1. Sr2Al2O5 [Ima2], O vacancy: ML-DD-RSH-CAM (remark: further charges may be stable) transition level above valence band (+1/0) 4.95 eV
2. tetragonal CsAg<sub>7</sub>S<sub>4</sub> [P4/n], N<sub>S</sub> defect: ML-HSE06 (remark: further charges may be stable) transition level above valence band (+1/0) 0.11 eV
3. orthorhombic Cs<sub>3</sub>AtO<sub>4</sub> [Imm2], Y<sub>At</sub> defect: ML-HSE06 (remark: further charges may be stable) transition level above valence band (+1/0) 0.99 eV
4. Hf2Ti3O8 [C2/m], O vacancy: ML-HSE06 (remark: further charges may be stable) transition level above valence band (+1/0) 1.05 eV
5. rhombohedral molybdenum sulfide selenide [R3m], Br<sub>S</sub> defect: ML-r2SCAN+rVV10 with HSE06 band edges (remark: further charges may be stable) transition level above valence band (+1/0) 1.04 eV
6. orthorhombic KNa<sub>2</sub>BO<sub>3</sub> [Pmmn], Sr<sub>K</sub> defect: ML-r2SCAN with HSE06 band edges (remark: further charges may be stable) transition level above valence band (+1/0) 4.50 eV
7. orthorhombic Al<sub>2</sub>HfO<sub>5</sub> [Cmcm], H<sub>i</sub> defect: ML-r2SCAN+rVV10 with HSE06 band edges (remark: further charges may be stable) transition level above valence band (+1/0) 4.37 eV
8. rhombohedral silver gallium oxide [R-3m], H<sub>i</sub> defect: ML-r2SCAN with HSE06 band edges (remark: further charges may be stable) transition level above valence band (+1/0) 2.01 eV
9. rhombohedral RaGeF<sub>6</sub> [R-3], Ge<sub>i</sub> defect: ML-DD-RSH-CAM (remark: further charges may be stable) transition level above valence band (+1/0) 7.86 eV
10. La2Ti2O7 [P-1], N on O's site: ML-r2SCAN with HSE06 band edges (remark: further charges may be stable) transition level above valence band (+1/0) 2.06 eV
11. hexagonal Ca<sub>3</sub>BN<sub>3</sub> [P6<sub>3</sub>/mmc], N<sub>B</sub> defect: ML-r2SCAN with HSE06 band edges (remark: further charges may be stable) transition level above valence band (+1/0) 0.47 eV
12. orthorhombic TiTeSe<sub>2</sub>O<sub>8</sub> [Ibca], Se<sub>i</sub> defect: ML-r2SCAN with HSE06 band edges (remark: further charges may be stable) transition level above valence band (+1/0) 2.23 eV
13. monoclinic Cu<sub>2</sub>CdGeSe<sub>2</sub>S<sub>2</sub> [C2], In<sub>Cd</sub> defect: ML-r2SCAN with HSE06 band edges (remark: further charges may be stable) transition level above valence band (+1/0) 1.20 eV
14. orthorhombic Hg<sub>2</sub>GeO<sub>4</sub> [Fddd], H<sub>i</sub> defect: ML-r2SCAN+rVV10 with HSE06 band edges (remark: further charges may be stable) transition level above valence band (+1/0) 2.29 eV
15. Ni3Zn3Te2O12 [Ia-3d], O vacancy: ML-HSE06 (remark: further charges may be stable) transition level above valence band (+1/0) 1.74 eV
16. tetragonal zinc germanium arsenide [I-42d], Al<sub>Zn</sub> defect: ML-HSE06 (remark: further charges may be stable) transition level above valence band (+1/0) 1.07 eV
17. orthorhombic CsMgPuTe<sub>3</sub> [Cmcm], Mn<sub>Pu</sub> defect: ML-r2SCAN+rVV10 with HSE06 band edges (remark: further charges may be stable) transition level above valence band (+1/0) 0.24 eV
18. orthorhombic Rb<sub>2</sub>AgNbTe<sub>4</sub> [Fddd], Ag<sub>Nb</sub> defect: ML-DD-RSH-CAM (remark: further charges may be stable) transition level above valence band (+1/0) 0.23 eV
19. cubic Nb<sub>3</sub>Sb<sub>2</sub>Te<sub>5</sub> [I-43m], P<sub>Te</sub> defect: ML-HSE06 (remark: further charges may be stable) transition level above valence band (+1/0) 0.27 eV
20. kesterite-type CZTS, Mg<sub>Cu</sub> defect: ML-HSE06 (remark: further charges may be stable) transition level above valence band (+1/0) 1.29 eV
21. monoclinic CsOH·3H<sub>2</sub>O [P2<sub>1</sub>/c], Ba<sub>Cs</sub> defect: ML-HSE06 (remark: further charges may be stable) transition level above valence band (+1/0) 6.40 eV
22. orthorhombic BiInSe<sub>3</sub> [Cmc2<sub>1</sub>], H<sub>i</sub> defect: ML-DD-RSH-CAM (remark: further charges may be stable) transition level above valence band (+1/0) 1.44 eV
23. Na4BeSi2HgS8 [I-4], S on Si's site: ML-HSE06 (remark: further charges may be stable) transition level above valence band (+1/0) 1.20 eV
24. Zn2GeSiP4 [I-4], Ga on Ge's site: ML-HSE06 (remark: further charges may be stable) transition level above valence band (+1/0) 0.01 eV
25. orthorhombic Sr<sub>2</sub>InYO<sub>5</sub> [Imma], V<sub>Y</sub> defect: ML-r2SCAN with HSE06 band edges (remark: further charges may be stable) transition level above valence band (+1/0) 0.53 eV
26. rhombohedral LuInF<sub>6</sub> [R-3], Cu<sub>i</sub> defect: ML-r2SCAN with HSE06 band edges (remark: further charges may be stable) transition level above valence band (+1/0) 6.43 eV
27. cubic Mg<sub>4</sub>CrRh<sub>7</sub>S<sub>16</sub> [Fd-3m], H<sub>i</sub> defect: ML-HSE06 (remark: further charges may be stable) transition level above valence band (+1/0) 1.30 eV
28. cubic Bi<sub>3</sub>Ga<sub>5</sub>O<sub>12</sub> [Ia-3d], Pd<sub>Ga</sub> defect: ML-r2SCAN with HSE06 band edges (remark: further charges may be stable) transition level above valence band (+1/0) 1.93 eV
29. cubic calcium selenide [Fm-3m], H<sub>i</sub> defect: ML-HSE06 (remark: further charges may be stable) transition level above valence band (+1/0) 1.67 eV
30. monoclinic LaSiP<sub>3</sub> [P2<sub>1</sub>/c], S<sub>P</sub> defect: ML-r2SCAN with HSE06 band edges (remark: further charges may be stable) transition level above valence band (+1/0) 1.24 eV
31. monoclinic hafnium titanate [P2/c], Nb<sub>Ti</sub> defect: ML-HSE06 (remark: further charges may be stable) transition level above valence band (+1/0) 3.81 eV
32. tetragonal CdSiN<sub>2</sub> [I-42d], N<sub>Si</sub> defect: ML-r2SCAN with HSE06 band edges (remark: further charges may be stable) transition level above valence band (+1/0) 2.24 eV